Machine-learning estimates, not calculations

| Formula | Method | Remark | Ideal work of separation [J/m2] |
|---|---|---|---|
| Mo2C(101) [Pbcn]/Rb2Te(111) [Fm-3m] interface | ML-estimated r²SCAN+rVV10 | this method failed a lab check: work of separation | 0.7 |
| LaZn5(0001) [P6/mmm]/RuGa2(001) [Fddd] interface | ML-estimated r²SCAN+rVV10 | this method failed a lab check: work of separation | 3.1 |
| Co2Si(100) [Pnma]/ThN(100) [Fm-3m] interface | ML-estimated r²SCAN+rVV10 | - | 3.9 |
| ThN(100) [Fm-3m]/GeAsSe(001) [Pnna] interface | ML-estimated r²SCAN+rVV10 | this method failed a lab check: work of separation | 1.6 |
| P42/nmc HfO2(001) on R-3 ZnTiO3(0001) | ML-estimated r²SCAN+rVV10 | - | 0.9 |
| Au(001)–TaSi2(11−21) interface | ML-estimated r²SCAN+rVV10 | this method has passed no lab check, and failed one on pairs that react | 2.8 |
| I4/mmm NbGa3(112) on I4/mmm Pt2Si(112) | ML-estimated r²SCAN+rVV10 | - | 3 |
| VRh3(110) [Pm-3m]/BaMoO4(001) [I41/a] interface | ML-estimated r²SCAN+rVV10 | this method failed a lab check: work of separation | 1.3 |